Machine-learning estimates, not calculations

Compound & Theory & Interfacial work of separation [J m-2] \\
\hline
cubic CoSi (100)/hexagonal Hf$_{2}$S (10$\bar{1}$0) & ML-estimated r²SCAN+rVV10 & 2.66 \\